Estimates, from a fitted model

For each compound: ML-estimated Debye temperature θ_D [K]; ML-estimated room-temperature thermal conductivity [W m⁻¹ K⁻¹]
trigonal CdPt₁₀P₃ [P3̄m1, #164]: 220, 15.4
CdTi₂(FeO₄)₂: 510, 3.13
tetragonal Sr₂TiSe₂S₂ [I4/mmm, #139]: 250, 0.71
CoRhVSi: 380, 10.9
MnCr2Ni: 430, 18.1
ScBe₃N₃: 1000, 15.5
V₂S: 510, 7.1
trigonal NdAl₂Ga₂ [P3̄m1, #164]: 310, 25.7
Au₀.₃₇Ag₀.₆₃Te₂: 170, 0.77
In₄Mo₅: 320, 10.1
cubic HfAl₀.₄B₂.₆ [Pm3̄m, #221]: 680, 45.0
Co₃Ge: 390, 25.4
CaCdCu₄: 290, 65
TlSe₂: 140, 0.61
CaAs₁₂Pt₄: 260, 3.28
Na₆FeSe₄: 230, 1.45
Ca₅In₄Bi₅: 160, 10.8
Rb₀.₁Cs₁.₉In₃: 130, 0.62
SrAs2S2: 240, 1.33
Gd₆BiO₁₂: 360, 3.00
MnN₃: 380, 6.6
V₃Cr₄As₃S₉: 340, 2.06
Er0.1Lu0.9Ni0.68Si3.13: 470, 20.0
Fe₁.₉₂Bi₀.₀₈O₃: 540, 7.8
Zr2Pd12P7: 260, 3.44
orthorhombic Cr₃B [Cmcm, #63]: 750, 30.0
LaFePO₀.₉F₀.₁: 360, 3.44
CdGe₂(BO₄)₂: 510, 3.95
FeNi₂.₆Sn₀.₄: 360, 35.9
Ca₅Cu₃: 240, 39.8
Bi₁.₈₃PdPb₀.₁₇: 160, 13.8
Sr₀.₇Ba₀.₃F₂: 340, 3.36